These calculated values have been blurred a little, so none is exact.

Note on N substituting for Ge or Si at the Si₀.₅Ge₀.₅/Si(111) heterointerface (1.95×10¹⁴ atoms/cm²) (remark: another sort of site lies lower; the alloy is an ordered stand-in): segregation energy (from the interior of Si) with approximate HSE06 hybrid DFT is about -0.17 eV.
Here the segregation energy per defect for a Σ3(111) GB in Rh with Cl and F co-segregated to the large- and small-volume substitutional sites, respectively, in a 3-fold supercell is given by approximate r2SCAN meta-GGA as about -0.9 eV.
Here the migration barrier (within the (0 0 1) plane) for Sᵢ migration in 4H-silicon carbide (P6₃mc, +2 charge state, unpaired electrons: 2) (remark: The search reached its limit of time before it had tried every likely hop, so a lower path is likelier than usual; In r2SCAN, with 0 unpaired electrons, a form that isn't compact lies up to 1.0 eV below the one that the barrier counts from; In r2SCAN, in the spin of this record, a form with the displaced host atom further from the guest, or the host further rearranged, lies up to 0.4 eV below the lowest compact form; If the spin changes on the way, to 0 unpaired electrons, the barrier in r2SCAN could be as low as 2.37 eV; If the spin changes on the way, to 0 unpaired electrons, the barrier in HSE06 could be as low as 2.30 eV) is given by approximate HSE06 hybrid DFT as about 2.8 eV.
Based on approximate r2SCAN meta-GGA, the vacancy formation energy for Nb migration by the vacancy mechanism in Ag (Fm-3m, fcc, on Ag's site, paired with a vacancy of Ag) is estimated at 0.56 eV.
Checked the approximate HSE06 hybrid DFT migration barrier (along [1 0 1]) for Moᵢ migration in monoclinic hafnium dioxide (P2₁/c, +2 charge state, unpaired electrons: 2) and got about 2.8 eV.
Note that the approximate r2SCAN+rVV10 with HSE06 band edges electron barrier from the lower sheet into the upper for ZrSe₂/PtSTe bilayer (remark: unreliable, as it has next to no gap) is about -1.21 eV.
The short answer is that the approximate r2SCAN meta-GGA migration barrier (in all three dimensions) for O migration by the interstitial mechanism in W (Im-3m, bcc) is 0.07 eV.
Entry for a Σ27(115) grain boundary in Cu with S for its roomy atom: approximate r2SCAN (VASP, on a learned potential's structure, cutoff ev: 450, mesh ang: 32) segregation energy per defect = -0.40 eV.
In this work, the hole barrier for the Ni₃Ge–Si(001) interface at the approximate r2SCAN with HSE06 band edges level is about 0.28 eV.
The energy relative to the main interface site (in place of Si, in the sixth atomic layer of Si0.25Ge0.75) that approximate r2SCAN meta-GGA assigns to Sb in place of Ge or Si at the interface of Ge on Si0.25Ge0.75(001) (1.59×10¹⁴ per cm²) (remark: the alloy is an ordered stand-in) is 0.09 eV.
The electron barrier from the first layer into the second for the interface of AlP with InAlP (In content 31.25%) on AlP(110), according to approximate HSE06 + spin-orbit coupling, is -0.07 eV.
The conduction offset (film less substrate) obtained with approximate r2SCAN+rVV10 with HSE06 band edges for a tetragonal Ba₂HfS₄(001)/cubic CsHgF₃(100) junction is -0.47 eV.
With approximate HSE06 hybrid DFT, the metastable transition level below conduction band (+7/+6) for the complex formed by a carbon atom occupying an oxygen lattice site and a carbon atom occupying an oxygen lattice site (C_O–C_O) in m-hafnium dioxide (remark: C_O–C_O(+6) may not be converged; a level of C_O–C_O may be missing) is 5.96 eV.
The valence offset (film less substrate) obtained with approximate r2SCAN+rVV10 with HSE06 band edges for a monoclinic B₄C(010)/chalcopyrite AgInTe₂(110) junction is -0.69 eV.
The predicted transition level above valence band (0/-2) for the complex formed by interstitial sodium and a boron atom occupying a silicon lattice site (Naᵢ–B_Si) in α-quartz silicon dioxide (remark: the host may rearrange around B_Si–Na_i(-2); some electrons of B_Si–Na_i(-2) may be the host's own), using approximate HSE06 hybrid DFT, is 7.19 eV.
The approximate r2SCAN meta-GGA prediction for the upper bound on the migration barrier (in all three dimensions) of Bᵢ migration in wurtzite zinc(II) oxide (P6₃mc, +3 charge state) is 1.28 eV.
In approximate r2SCAN meta-GGA, the solute-vacancy binding energy (positive if they attract) associated with migration of the Ga_Nb–V_Nb pair in bcc niobium metal (Im-3m) is 0.42 eV.
